# Approximate values from a learned model for possibly hypothetical materials

Ta$_{2}$CAs (P6$_{3}$/mmc, #194), V$_{Ta}$ migration, path: the easiest | ML-r2SCAN on a learned potential's paths | migration barrier 3.5 eV
CaIn2B10O19 (Cm), Ca migration by the interstitial mechanism, charge: 2, path: the easiest | ML-r2SCAN on a learned potential's paths | migration barrier 1.9 eV
Ca$_{3}$Nb$_{2}$O$_{8}$ (C2/c, #15), Ca$_{i}$ migration, ion charge: 2, path: the easiest | ML-HSE06 on a learned potential's paths | migration barrier 0.5 eV
Cu$_{3}$Cr (Pm$\bar{3}$n, #223), V$_{Cu}$ migration, path: the easiest | ML-r2SCAN on a learned potential's paths | migration barrier 0.6 eV
Sc2ZrN2 (P-3m1), N migration by the vacancy mechanism, path: the easiest | ML-r2SCAN on a learned potential's paths | migration barrier 3.0 eV
Li4Ta3VO12 (P2/m), Li migration by the vacancy mechanism, charge: 1, path: the easiest | ML-r2SCAN on a learned potential's paths | migration barrier 1.1 eV
NdAl2Sc2 (I4/mmm), scandium diffusing interstitially, path: the easiest | ML-r2SCAN on a learned potential's paths | migration barrier 0.5 eV
La3ZnAlS7 (P6_3), V_Zn migration, ion charge: 2, path: the easiest | ML-HSE06 on a learned potential's paths | migration barrier 0.8 eV
MnO (P$\bar{6}$2m, #189), V$_{O}$ migration, path: the easiest | ML-r2SCAN on a learned potential's paths | migration barrier 1.0 eV
W, V$_{W}$ migration, path: the easiest | ML-r2SCAN on a learned potential's paths | migration barrier 2.1 eV
Tb2MgZrZnO7 (P-1), O migration by the vacancy mechanism, charge: -2, path: the easiest | ML-r2SCAN on a learned potential's paths | migration barrier 0.7 eV
Sc2RhO (Cmcm), O migration by the interstitial mechanism, path: the easiest | ML-r2SCAN on a learned potential's paths | migration barrier 1.4 eV
La2RhMo3Sn4 (P-4m2), La migration by the vacancy mechanism, path: the easiest | ML-r2SCAN on a learned potential's paths | migration barrier 2.5 eV
ScV$_{6}$FeO$_{16}$ (C2/m, #12), Vac$_{V}$ migration, ion charge: 2, path: the easiest | ML-r2SCAN on a learned potential's paths | migration barrier 1.8 eV
LaCo$_{2}$In$_{9}$ (P6/mmm, #191), V$_{In}$ migration, path: the easiest | ML-r2SCAN on a learned potential's paths | migration barrier 0.5 eV
CdBeS$_{2}$ (Pmc2$_{1}$, #26), V$_{Be}$ migration, ion charge: 2, path: the easiest | ML-r2SCAN on a learned potential's paths | migration barrier 1.4 eV